Approximate values from a learned model for possibly hypothetical materials:

ML-r²SCAN gives tetragonal NbHo4Ge3 (space group I4/mcm) a θD of 273 K.

ML-r²SCAN gives orthorhombic AgPd2Si (space group Cmcm) a θD of 277 K.